Calculated results with some random noise added

bixbyite In2O3, N substituting for O paired with a single F atom replacing O at nearest-neighbour distance by approximate HSE06 (remark: F_O–N_O(+5) may not be converged) -> position of the +5/+4 level above the VBM 0.39 eV
2H-WSe2 (space group P63/mmc), N on the Se site paired with substitutional O on the Se sublattice by approximate HSE06 (remark: N_Se–O_Se(+1) has its parts in two layers; at or just beyond a band edge in HSE06) -> position of the +1/0 level above the VBM 0.18 eV